Machine-learning estimates, not calculations

surrogate DFT (r2SCAN) gives Co interstitial migration in zinc-blende GaSb (+1 charge state) a migration barrier of 0.51 eV.